rhombohedral Cu2Ni2Mo3O12 (space group R-3m) by ML-r2SCAN+U → conduction-band effective mass 5.1 m₀
trigonal LaNi3Pd2Pt (space group P-3m1) by ML-r²SCAN → predicted band gap 0.00 eV
hexagonal Cu3In (space group P6_3/mmc) by ML-r2SCAN+rVV10 → predicted band gap 0.00 eV
RhAs on Si(001), with segregated Bi by ML-r2SCAN with HSE06 band edges (remark: this method failed a lab check) → n-type Schottky barrier 0.51 eV
CoSc2 (space group P63/mmc), (11-22) surface by ML-GGA-PBEsol → E_surf 1.42 J/m2
LaMg3Sc3Se10 (space group P21/m), La migration by the vacancy mechanism, charge: 3, path: the easiest by ML-r2SCAN+rVV10 on a learned potential's paths → diffusion barrier 1.60 eV
interface between largely disordered Sr3Al and a-ZrO2 by ML-r²SCAN (remark: a learned potential made the glass; this method failed a lab check) → effective work function (EWF) 3.50 eV
Sc5IrAs2 (space group Pbam) by ML-r²SCAN → shear modulus G 50 GPa
tetragonal CoIrAl2 (space group P4/mmm) by ML-r²SCAN → predicted band gap 0.00 eV
α-elemental tantalum, Rh at infinite dilution by ML-r²SCAN → ΔH_sol (elemental solute reference) -1.49 eV
monolayer WSe2 on Sb(01-12) by ML-r2SCAN+rVV10 with HSE06 band edges (remark: this method failed a lab check) → n-type Schottky barrier 0.75 eV
orthorhombic BiInS3 (space group Pnma), substitutional fluorine impurity at the sulfur site (F(S)) by ML-HSE06 (remark: further charges may be stable) → ε(+/0) − E_v 2.20 eV
orthorhombic Ca3O2(BO3) (space group Pbam) by ML-r2SCAN+U → conduction-band effective mass 2.9 m₀
Cu (space group Fm-3m), dilute Ag solute by ML-r²SCAN → ΔH_sol (elemental solute reference) 0.61 eV
monoclinic BiIn2SnTe4 (space group P2/m) by ML-r2SCAN+rVV10 → formation enthalpy -0.28 eV/atom
orthorhombic ordered Mg0.4Cd0.6Te0.2S0.8 (space group Cmc2_1) by ML-r2SCANh → static dielectric constant ε_0 8.0